Learned estimates of DFT results for possibly hypothetical materials (not first-principles results).

Calculations on the interface of strontium hafnate with BaHf₀.₂₅Zr₀.₇₅O₃, strained to LSAT (001) with an ML model of a dielectric-dependent hybrid + spin-orbit coupling (remark: this method failed a lab check) yield a conduction band offset (BaZr₀.₇₅Hf₀.₂₅O₃ relative to SrHfO₃) of -1.08 eV.
Calculations on the interface of CaTi₀.₇₅Hf₀.₂₅O₃ with CaSn₀.₂₅Zr₀.₇₅O₃, strained to BaHf₀.₂₅Ti₀.₇₅O₃ (001) with an ML model of a dielectric-dependent hybrid + spin-orbit coupling (remark: this method failed a lab check) yield a conduction band offset (CaZr₀.₇₅Sn₀.₂₅O₃ relative to CaHf₀.₂₅Ti₀.₇₅O₃) of 1.96 eV.
Calculations on β-Al1.5In0.5O3/β-AlIn0.5Ga0.5O3 on β-Ga2O3(010) with an ML model of a dielectric-dependent hybrid + spin-orbit coupling (remark: this method failed a lab check) yield a conduction band offset (β-AlIn₀.₅Ga₀.₅O₃ relative to β-Al₁.₅In₀.₅O₃) of -0.79 eV.
Calculations on the interface of BaTi₀.₇₅Sn₀.₂₅O₃ with SrTi₀.₇₅Zr₀.₂₅O₃, strained to KNbO₃ (001) with an ML model of a dielectric-dependent hybrid + spin-orbit coupling (remark: this method failed a lab check) yield a conduction band offset (SrZr₀.₂₅Ti₀.₇₅O₃ relative to BaSn₀.₂₅Ti₀.₇₅O₃) of 0.16 eV.